Estimated by a model fitted to DFT

According to surrogate r2SCAN+rVV10, PrCd(110) [Pm-3m] with a zirconium monosilicide (010) [Cmcm] overlayer has a separation work of 2.15 J/m². At the surrogate r2SCAN+rVV10 level, Fm-3m DyH2(110) on P-62m Pd2Si(10-10) shows a separation work of 2.37 J/m². According to surrogate r2SCAN+rVV10, lithium bromide (100) [Fm-3m] with an YGa2(10-11) [P6/mmm] overlayer (remark: this method failed a lab check: work of separation) has a separation work of 0.39 J/m². At the surrogate r2SCAN+rVV10 level, bismuth oxytelluride (101) [I4/mmm] with a silver thioarsenate (010) [Pmn21] overlayer shows a separation work of 0.44 J/m². According to surrogate r2SCAN+rVV10, sodium magnesium fluoride (001) [Pnma] with an yttrium dodecaboride (110) [Fm-3m] overlayer (remark: this method failed a lab check: work of separation) has a separation work of 1.2 J/m². According to surrogate r2SCAN+rVV10, cadmium selenide (100) [F-43m] with a PrCd(100) [Pm-3m] overlayer (remark: this method failed a lab check: work of separation) has a separation work of 2.07 J/m². At the surrogate r2SCAN+rVV10 level, ditantalum boride (211) [I4/mcm] with a Mo5Ge3(101) [I4/mcm] overlayer shows a separation work of 4.47 J/m². At the surrogate r2SCAN+rVV10 level, hafnium triselenide (10-1) [P21/m] with a copper(110) [Fm-3m] overlayer (remark: this method failed a lab check: work of separation) shows a separation work of 1.58 J/m². According to surrogate r2SCAN+rVV10, P6/mmm ThIr5(0001) on F-43m YNiSb(110) (remark: this method failed a lab check: work of separation) has a separation work of 3.68 J/m². At the surrogate r2SCAN+rVV10 level, Ce(001) on BaO(001) (rock salt structure) (remark: this method failed a lab check: a work of adhesion's change between two substrates) shows an ideal work of separation (W_sep) of 1.15 J/m². At the surrogate r2SCAN+rVV10 level, tungsten(111) [Im-3m] with a hafnium pentatelluride (010) [Cmcm] overlayer shows a separation work of 1.93 J/m². At the surrogate r2SCAN+rVV10 level, platinum(111) [Fm-3m] with a Ti2Se(100) [Pnnm] overlayer shows a separation work of 4.56 J/m². At the surrogate r2SCAN+rVV10 level, Pd2Ge(11-21) [P-62m] with a titanium aluminide (101) [P4/mmm] overlayer shows a separation work of 3.4 J/m². According to surrogate r2SCAN+rVV10, Ca3Ti2O7(100) [Cmc21] with a sodium oxide (110) [Fm-3m] overlayer has a separation work of 0.84 J/m². According to surrogate r2SCAN+rVV10, LaGa2(10-11) [P6/mmm] with a platinum(110) [Fm-3m] overlayer has a separation work of 4.32 J/m². According to surrogate r2SCAN+rVV10, strontium hydride (100) [Pnma] with a tantalum(110) [Im-3m] overlayer (remark: this method failed a lab check: work of separation) has a separation work of 1.8 J/m². According to surrogate r2SCAN+rVV10, the lithium phosphate (110)–magnesium(0001) interface (remark: this method failed a lab check: a work of adhesion's change between two substrates) has an ideal work of separation (W_sep) of 0.39 J/m². At the surrogate r2SCAN+rVV10 level, ZnO2H2(001) [P212121] with a Nb3Si(110) [P42/n] overlayer (remark: this method failed a lab check: work of separation) shows a separation work of 2.51 J/m². At the surrogate r2SCAN+rVV10 level, LaRh2(111) [Fd-3m] with a NdMg2(111) [Fd-3m] overlayer shows a separation work of 2.51 J/m². According to surrogate r2SCAN+rVV10, lanthanum ferrite (100) [Pnma] with a sodium chloride (110) [Fm-3m] overlayer has a separation work of 0.97 J/m². According to surrogate r2SCAN+rVV10, the yttrium disilicate (111)–platinum(111) interface (remark: this method failed a lab check: a work of adhesion's change between two substrates) has an ideal work of separation (W_sep) of 0.95 J/m². According to surrogate r2SCAN+rVV10, magnesium fluoride (110) [P42/mnm] with a NaErS2(0001) [R-3m] overlayer has a separation work of 0.4 J/m². At the surrogate r2SCAN+rVV10 level, the corundum-type indium oxide (11−20)–vanadium(110) interface (remark: this method failed a lab check: a work of adhesion's change between two substrates) shows an ideal work of separation (W_sep) of 4.28 J/m². According to surrogate r2SCAN+rVV10, platinum(II) sulfide (101) [P42/mmc] with a Ta2Te3(20-1) [C2/m] overlayer (remark: this method failed a lab check: work of separation) has a separation work of 0.52 J/m². According to surrogate r2SCAN+rVV10, NbIr3(111) [Pm-3m] with a LaMg3(111) [Fm-3m] overlayer has a separation work of 3.59 J/m². According to surrogate r2SCAN+rVV10, Fm-3m ScAs(100) on R-3c Zr3O(10-11) has a separation work of 2.09 J/m². At the surrogate r2SCAN+rVV10 level, titanium dioxide (110) [P42/mnm] with a MgSe2(110) [Pa-3] overlayer shows a separation work of 1.24 J/m². At the surrogate r2SCAN+rVV10 level, the tungsten dioxide (111)–platinum(001) interface (remark: this method has passed no lab check, and failed one on pairs that react) shows an ideal work of separation (W_sep) of 2.22 J/m². According to surrogate r2SCAN+rVV10, Pm-3n Nb3Pt(100) on Pm-3m FeNi3(100) has a separation work of 5.05 J/m². At the surrogate r2SCAN+rVV10 level, gadolinium niobate (22-1) [C2/c] with a silver(100) [Fm-3m] overlayer (remark: this method failed a lab check: work of separation) shows a separation work of 0.84 J/m². At the surrogate r2SCAN+rVV10 level, the cadmium fluoride (111)–yttrium(0001) interface (remark: this method failed a lab check: a work of adhesion's change between two substrates) shows an ideal work of separation (W_sep) of 3.2 J/m². At the surrogate r2SCAN+rVV10 level, lithium bromide (100) [Fm-3m] with a ditungsten boride (101) [I4/mcm] overlayer (remark: this method failed a lab check: work of separation) shows a separation work of 0.57 J/m².